At the ML-r²SCAN level, Sc8PC2Se2S (P4/nmm, no. 129) shows a free-carrier plasma frequency of 2.87 eV.

At the ML-r²SCAN level, La2Rh3AgAs4 (P-4m2, no. 115) shows a free-carrier plasma frequency of 3.67 eV.

According to ML-r²SCAN, Zr14Sb8Rh14Au (P3m1, no. 156) has a free-carrier plasma frequency of 1.89 eV.

At the ML-r²SCAN level, Ni3Ir13 (Amm2) shows a free-carrier plasma frequency of 4.69 eV.

According to ML-r²SCAN, Sc4TaZn4 (F222, no. 22) has a free-carrier plasma frequency of 2.31 eV.

At the ML-r²SCAN level, Ca2Ni3CuSb4 (P-4m2, no. 115) shows a free-carrier plasma frequency of 4.01 eV.

According to ML-r2SCAN+rVV10, PdTiTe4 (P2/m, no. 10) has a free-carrier plasma frequency of 3.13 eV.

According to ML-r²SCAN, CsAl2Ag3Sn16 (C2/m, no. 12) has a free-carrier plasma frequency of 2.95 eV.

According to ML-r²SCAN, ZnSb (P63/mmc, no. 194) has a free-carrier plasma frequency of 6.80 eV.

According to ML-r2SCAN, from the Fermi surface, Ce5Re4B10Ir6N5 (R3m, no. 160) has a mean plasma energy ħω_p of 1.54 eV.

At the ML-r²SCAN level, La5B2Sb2Pd4Pt4 (C2/m) shows a free-carrier plasma frequency of 2.37 eV.

According to ML-r²SCAN, CaMnZn2Ga7 (P-4m2, no. 115) has a free-carrier plasma frequency of 4.56 eV.

At the ML-r²SCAN level, CsRb7Au2O (I4mm, no. 107) shows a free-carrier plasma frequency of 1.37 eV.

At the ML-r²SCAN level, MgInGa (P-6m2, no. 187) shows a free-carrier plasma frequency of 7.57 eV.

According to ML-r²SCAN, Tb2Ga2Sn (P4/mbm, no. 127) has a free-carrier plasma frequency of 3.12 eV.

At the ML-r²SCAN level, MgNi2Pd9Te2 (C2/m) shows a free-carrier plasma frequency of 3.01 eV.

At the ML-r²SCAN level, La2Y3Nb2Co2 (P4/nmm, no. 129) shows a free-carrier plasma frequency of 2.67 eV.

According to ML-r²SCAN, CaNiAs (P-6m2) has a free-carrier plasma frequency of 4.75 eV.

According to ML-r²SCAN, CrAu14Zn (Amm2, no. 38) has a free-carrier plasma frequency of 5.76 eV.

According to ML-r²SCAN, LaSnTe (P4/nmm, no. 129) has a free-carrier plasma frequency of 4.31 eV.

At the ML-r2SCAN, from the Fermi surface level, Nb14VPt (P4/mmm, no. 123) shows a mean plasma energy ħω_p of 5.42 eV.

At the ML-r²SCAN level, Hf3GeN (Cmcm) shows a free-carrier plasma frequency of 3.59 eV.

At the ML-r²SCAN level, ZrMoGa3 (Cmmm, no. 65) shows a free-carrier plasma frequency of 3.22 eV.

At the ML-r²SCAN level, Ti4Mn3Al (Pmm2, no. 25) shows a free-carrier plasma frequency of 2.72 eV.